# A fitted model's guesses

With ML-hybrid DFT (HSE06), we obtain for SrMnTeO$_{6}$ [P312] a high-frequency dielectric constant of 3.78.
Calculations on the GaAs$_{3}$S$_{3}$ (10-14) surface [R3m] with ML-r²SCAN+D4 yield a VBM depth below vacuum of 5.46 eV.